Estimates, from a fitted model

ML-estimated energy gap [electronvolts]
Hg3AsClF10: 4.17
R32 K3LuDy6O12: 5.02
SrAs3: 0.73
InAs0.82Sb0.18: 0.23
Ga0.84Hg0.16Sb0.9Te0.1: 0.53
MgScGa7O13: 5.13
CsAgSe: 1.72
Mo0.1W0.9Se2: 1.60
Cs2NbCu0.4Ag0.6S4: 2.60
I4_1/amd Ce0.75Tb0.25V2BiO8: 1.82
P4/nmm TbBrO: 5.28
Ba0.7Ca0.3In2P4O14: 4.35
MnIn2EuS5: 1.73
Mg0.75Ba0.25Ag2SnSe4: 1.47
LiGe2ScO6: 5.49
R-3m GeIn2Te4: 0.70
SnOsS: 0.91
Ho3GaTe6: 0.91
SiAsSe: 1.63
Na2Sb0.75Bi1.25SiS6: 1.89
Ga4GeS4: 2.51
Cmcm CsAgZrSe3: 1.13
K4CuBi2Cl12: 2.10
Na0.19K0.81AsSe2: 1.92